Neural-network predictions for known or invented materials (not first-principles results)

We ran ML-r²SCAN+rVV10 on orthorhombic BeN₄H₁₂Cl₂ (Pna2₁) and found that its hole effective mass is 6.0 m0.